K$_2$UO$_4$ (potassium monouranate) [No. 139], vanadium replacing U
functional: ML-HSE06
remark: further charges may be stable
acceptor ionization energy (−/0): 1.65 eV

As$_4$Ge$_2$Sb$_2$Zr$_{11}$ [No. 63]
functional: ML-r²SCAN
plasma energy ħω_p: 2.17 eV

Ge(111) covered by ScGa$_2$
functional: ML-r2SCAN with HSE06 band edges
remark: this method failed a lab check
n-type barrier height: 0.36 eV

Mn2HfO7 [Pa-3]
functional: ML-HSE06
low-frequency dielectric constant: 12.8

BrCa$_4$H$_9$I$_2$Sr$_2$ [No. 147]
functional: ML-r²SCAN
CBM effective mass: 1.04 m0

RhGa [Pnma], (101) surface
functional: ML-RPBE
surface energy per unit area: 1.16 J m-2

Hf2ZrO6 [C2/m], (001) surface
functional: ML-r2SCAN+U+rVV10
ionization potential (IP): 6.92 eV

CaWO$_4$(001)/cubic ZrO$_2$(110), lattice match 3
functional: ML-r2SCAN+rVV10 with HSE06 band edges
valence band offset of CaWO$_4$ with respect to ZrO$_2$: -1.28 eV

1L-α-In$_2$Se$_3$ (tetrahedral In down)/Co(10-10) interface
functional: ML-r2SCAN+rVV10 with HSE06 band edges
remark: this method failed a lab check
n-type barrier height: 0.20 eV

Ca$_2$FeRu$_2$ [No. 71]
functional: ML-HSE06
predicted energy gap: 0.00 eV

Be$_2$OSe [No. 160]
functional: ML-r2SCAN and r2SCAN+rVV10
low-frequency dielectric constant: 7.7

Bi$_2$C$_2$O$_{11}$Zn$_4$ [No. 148]
functional: ML-HSE06
electronic part of the relative permittivity (ε$_{el}$): 3.99